Surrogate-model predictions

2H-WS2 (space group P6_3/mmc), Co–F complex (Co_{i}–F_{i})
functional: ML-hybrid DFT (HSE06)
binding energy (positive if they attract) (Co_i(+1) + F_i(-1) → Co_i–F_i(0)): 0.57 eV

cubic diamond (C), O–Fe complex (O_{C}–Fe_{i})
functional: estimated hybrid DFT (HSE06)
binding energy (positive if they attract) (O_C(-1) + Fe_i(0) → O_C–Fe_i(-1)): 4.92 eV

diamond cubic Si, Ag–As complex (AgSi–AsSi)
functional: ML-estimated hybrid DFT (HSE06)
binding energy (positive if they attract) (Ag_Si(0) + As_Si(+1) → Ag_Si–As_Si(+1)): 0.59 eV

baddeleyite (ZrO2), Ga–Sn complex (GaZr–SnZr)
functional: surrogate hybrid DFT (HSE06)
remark: shallow levels aren't counted
transition level below conduction band (0/-1): 4.41 eV

zinc-blende Si0.5Ge0.5 (space group F-43m), vacancy–Si complex (V_{Ge}–Si_{i}), ordered alloy
functional: ML-predicted hybrid DFT (HSE06)
binding energy (positive if they attract) (Fermi level at the valence band's top): 3.38 eV

β-Si3N4 (space group P63/m), Sn on Si's site next to Sn on Si's site
functional: ML-estimated hybrid DFT (HSE06)
remark: shallow levels aren't counted
transition level above valence band (-2/-4): 4.98 eV

tetragonal TiSrO3 (space group I4/mcm), As–Ga complex (AsTi–GaSr)
functional: ML-predicted hybrid DFT (HSE06)
binding energy (positive if they attract) (between neutral defects): 0.66 eV

anatase TiO2, Ni hopping between interstitial positions, triply positive
functional: surrogate hybrid DFT (HSE06)
migration barrier: 0.84 eV

cubic InP (space group F-43m), C–Li complex (C_{P}–Li_{i})
functional: ML-hybrid DFT (HSE06)
binding energy (positive if they attract) (between neutral defects): 1.76 eV

monoclinic HfO2 (space group P2_1/c), Fe–Ti complex (FeHf–TiHf)
functional: ML-predicted hybrid DFT (HSE06)
binding energy (positive if they attract) (Fe_Hf(+1) + Ti_Hf(+1) → Fe_Hf–Ti_Hf(+2)): -0.02 eV

diamond-cubic Ge, Cu–O complex (Cu_{i}–O_{i})
functional: surrogate hybrid DFT (HSE06)
binding energy (positive if they attract) (Cu_i(+1) + O_i(0) → Cu_i–O_i(+1)): 0.25 eV

4H-SiC, Cl–F complex (Cl_{i}–F_{i})
functional: ML-predicted hybrid DFT (HSE06)
binding energy (positive if they attract) (Cl_i(-1) + F_i(-1) → Cl_i–F_i(-2)): 0.27 eV